{"compound": "NiPd6In5", "space_group": "Immm", "method": "ML-r2SCAN", "shear modulus [GPa]": 34.4}
{"compound": "C7H12AgBrN2O7S", "space_group": "P-1", "method": "ML-r2SCAN+rVV10", "shear modulus [GPa]": 7.0}
{"compound": "Be8GeSi2As2S7", "space_group": "P-4m2", "method": "ML-r2SCAN", "shear modulus [GPa]": 67}
{"compound": "CaZr2Zn", "space_group": "Cmmm", "method": "ML-r2SCAN+rVV10", "shear modulus [GPa]": 31.4}